Learned estimates of DFT results for real and hypothetical materials (not simulated directly).

When the Al0.5625Ga0.4375N–Mg0.375Zn0.625O heterointerface (substrate: ZnO(10−10)) is calculated with ML-HSE06 + SOC (remark: this method failed a lab check), the band offset VBM(first layer) − VBM(second layer) is 0.04 eV.
When the Al0.3125Ga0.6875As0.25Sb0.75–MgS0.8125Se0.1875 heterointerface (substrate: InP(001)) is calculated with ML-HSE06 + SOC (remark: this method failed a lab check), the band offset VBM(first layer) − VBM(second layer) is 2.54 eV.
When Al0.8125Ga0.1875As/AlAs0.875Sb0.125 on InP(001) is calculated with ML-HSE06 + SOC (remark: this method failed a lab check), the band offset VBM(first layer) − VBM(second layer) is -0.03 eV.
We ran ML-HSE06 + SOC on the MgS0.9375Te0.0625–Si heterointerface (substrate: In0.4375Ga0.5625P(001)) (remark: this method failed a lab check) and found that its band offset VBM(first layer) − VBM(second layer) is -1.54 eV.